formula; space group; case; functional; remark; transition level above valence band (+1/0) [eV]
hexagonal dysprosium sesquioxide; -; Cl replacing O; ML-DD-RSH-CAM; "further charges may be stable; 4f levels left out"; 6.12
aluminum(III) oxide; R-3c; Hf replacing Al; ML-HSE06; further charges may be stable; 6.98
Mg3Te2Se; Cc; Se self-interstitial; ML-HSE06; further charges may be stable; 0.52
YCoBi2O6; Fm-3m; vacancy on the O sublattice; ML-DD-RSH-CAM; further charges may be stable; 2.97
V2MgS4; I4122; Nb replacing Mg; ML-HSE06; further charges may be stable; 1.21
Al2CaRa2As4; Pmm2; Al on the Ca site; ML-HSE06; further charges may be stable; 0.74
ordered Mg0.5Cd0.5SnAs2; I-4; In replacing Cd; ML-DD-RSH-CAM; further charges may be stable; 0.93
SnMgSb2; I-42d; Al replacing Mg; ML-HSE06; further charges may be stable; 1.02
Zn2NiO3; Immm; Al replacing Zn; ML-r2SCAN with HSE06 band edges; further charges may be stable; 3.02
AlFeN2; I-42d; vacancy on the N sublattice; ML-DD-RSH-CAM; further charges may be stable; 2.54
Ca2Nb2O7; Fd-3m; Nb on O's site; ML-r2SCAN with HSE06 band edges; further charges may be stable; 2.79
SrVO2(SeO3)F; Pbca; Mo on V's site; ML-DD-RSH-CAM; further charges may be stable; 3.58
Cs3YP2O8; P21; Mg replacing Y; ML-r2SCAN with HSE06 band edges; further charges may be stable; 0.92
Ti2PbO6; C2/m; F replacing O; ML-r2SCAN with HSE06 band edges; further charges may be stable; 2.14
BaCu2Se2; Pnma; Br on Se's site; ML-HSE06; further charges may be stable; 1.69
ZrCa2O4; Pbam; Ga replacing Zr; ML-r2SCAN with HSE06 band edges; further charges may be stable; 0.83
Ac2Be2O5; C2/c; Be on Ac's site; ML-DD-RSH-CAM; further charges may be stable; 1.34
strontium tin oxide; Pnma; H in an interstitial position; ML-HSE06; further charges may be stable; 3.56
Ba2Ca(AlO3)2; R-3m; C on O's site; ML-HSE06; further charges may be stable; 2.39
RbSn2P3O12; R-3; N replacing O; ML-r2SCAN with HSE06 band edges; further charges may be stable; 1.38
Lu2UO6; P2/c; U on Lu's site; ML-r2SCAN with HSE06 band edges; further charges may be stable; 2.73
Cu2SiS3; Cc; Mg replacing Cu; ML-DD-RSH-CAM; further charges may be stable; 2.71
ordered CdTe0.5Se0.5; I-42d; vanadium replacing Cd; ML-HSE06; further charges may be stable; 0.93
Al2Ru; Fddd; Rh replacing Al; ML-HSE06; further charges may be stable; 0.02
Sn7Zn7MgP18; I-42d; vacancy on the P sublattice; ML-r2SCAN with HSE06 band edges; further charges may be stable; 0.52
rubidium monouranate; I4/mmm; Mo replacing O; ML-r2SCAN with HSE06 band edges; further charges may be stable; 2.64
ordered In0.25Al0.75N; Cm; N on the In site; ML-HSE06; further charges may be stable; 1.76
Mg3BaO4; P4/mmm; O vacancy; ML-DD-RSH-CAM; further charges may be stable; 4.43
AgCdInSe3; Cm; Sn on In's site; ML-r2SCAN+rVV10 with HSE06 band edges; further charges may be stable; 0.70
NaW2O9As; P212121; H in an interstitial position; ML-HSE06; further charges may be stable; 3.13
ordered Mg0.75Hg0.25Te; P-43m; Li replacing Mg; ML-r2SCAN+rVV10 with HSE06 band edges; further charges may be stable; 0.28
LuNbO4; I41/a; N on O's site; ML-r2SCAN with HSE06 band edges; further charges may be stable; 1.93